Q: What does ML-r2SCAN+rVV10 give for two-layer CrAsS3 (remark: this method failed a lab check)?
A: The interlayer separation energy is 0.292 J/m².